# Learned estimates of DFT results for possibly hypothetical materials

formula  theory  remark  work of separation (WoS) [J m-2]
fcc Al(100) deposited on fcc Pd(100)  ML-r2SCAN+rVV10  this method failed a lab check  5.38
orthorhombic W₂C(101) deposited on rhombohedral InSe(0001), coincidence cell 2  ML-r2SCAN+rVV10  this method failed a lab check  1.68
Fm-3m KH(110) on P21/c As2Se3(010)  ML-r2SCAN+rVV10  this method failed a lab check  0.47
fcc Rh(100) deposited on orthorhombic YFeO₃(100)  ML-r2SCAN+rVV10  this method failed a lab check  2.01